Compound & Method & Remark & Hole barrier from the first layer into the second [eV] \\
\hline
In0.25Ga0.75Sb/In0.625Al0.375As on a (001) In0.125Al0.875Sb substrate & ML-HSE06+SOC & this method failed a lab check & 0.56 \\
Al0.6875Ga0.3125Sb/In0.0625Ga0.9375As on a (001) In0.375Al0.3125Ga0.3125As substrate & ML-HSE06+SOC & this method failed a lab check & 0.55 \\
Al0.125Ga0.875Sb/AlSb on a (001) InAs substrate & ML-HSE06+SOC & this method failed a lab check & 0.39 \\
Si0.9375Ge0.03125Sn0.03125/AlAs0.25Sb0.75 on a (110) AlAs0.25Sb0.75 substrate & ML-HSE06+SOC & this method failed a lab check & 0.16 \\
Al0.6875Ga0.3125As0.6875P0.3125/In0.5Ga0.5As0.8125P0.1875 on a (001) GaAs substrate & ML-HSE06+SOC & this method failed a lab check & -0.56 \\
InSb/In0.875Al0.125Sb on In0.25Al0.75Sb(001) & ML-HSE06+SOC & this method failed a lab check & 0.09 \\
Al0.0625Ga0.9375As/AlAs0.9375Sb0.0625 on a (001) In0.375Al0.625As substrate & ML-HSE06+SOC & this method failed a lab check & 0.46 \\
Si0.0625Ge0.9375/Si on a (001) Si0.75Ge0.25 substrate & ML-HSE06+SOC & this method failed a lab check & 0.86 \\
AlAs/GaAs0.3125P0.6875 on a (001) AlAs0.25P0.75 substrate & ML-HSE06+SOC & this method failed a lab check & -0.17 \\
Zn0.9375Cd0.0625S0.6875Te0.3125/AlP on a (001) In0.425Ga0.575As substrate & ML-HSE06+SOC & this method failed a lab check & 0.16 \\
InP/Al0.625Ga0.375As on a (001) GaAs substrate & ML-HSE06+SOC & this method failed a lab check & 0.04 \\
AlAs/Al0.125Ga0.875As on a (001) In0.5Al0.5As substrate & ML-HSE06+SOC & this method failed a lab check & -0.51 \\
Al0.6875Ga0.3125As0.6875P0.3125/Al0.0625Ga0.9375As on a (001) GaAs substrate & ML-HSE06+SOC & this method failed a lab check & -0.47 \\
In0.125Al0.25Ga0.625P/In0.4375Al0.375Ga0.1875As on Bi0.125Ga0.875As(001) & ML-HSE06+SOC & this method failed a lab check & -0.31 \\
In0.75Al0.1875Ga0.0625As0.75Sb0.25/In0.3125Ga0.6875As0.25Sb0.75 on a (001) InAs substrate & ML-HSE06+SOC & this method failed a lab check & -0.39 \\
AlP0.875Sb0.125/Al0.375Ga0.625As0.8125Sb0.1875 on a (001) InP substrate & ML-HSE06+SOC & this method failed a lab check & -0.43 \\